1. P4 Si1 Sn1 Zn2 [I-4, tetragonal], As atom occupying a Si lattice site (As$_{\mathrm{Si}}$): ML-HSE06 (remark: further charges may be stable) transition level above valence band (+1/0) 1.44 eV
2. InTc2Sb [Fm-3m], (110) surface: ML-r²SCAN+rVV10 work function 4.45 eV
3. Pt1 Se1 [P4$_{2}$/m, tetragonal], Pt/Se site exchange, charge: 0: ML-r²SCAN energy to exchange two nearby atoms 3.07 eV
4. Pt18 Sc2 Y2 Zn5 [Fm-3m, cubic]: ML-r²SCAN plasma frequency 3.36 eV
5. Pnma SnS(100)/F-43m GaAs(111)B, lattice match 2: ML-r²SCAN+rVV10 (remark: this method failed a lab check) work of separation 0.61 J/m²
6. Au5 La4 Pt2 [P2/m, monoclinic]: ML-r²SCAN plasma frequency 3.37 eV
7. Ti2CoIr9 [P4/mmm], (100) surface: ML-RPBE adsorption energy of H by RPBE -0.58 eV
8. Al1 Li2 Pd2 [R-3m, rhombohedral]: ML-r²SCAN+rVV10 bulk modulus 85 GPa